Machine-learning estimates, not calculations

1. rhenium(0001)/magnesium titanate (0001): ML-estimated r2SCAN+rVV10 (remark: this method failed a lab check: a work of adhesion's change between two substrates) work of separation 0.9 J/m²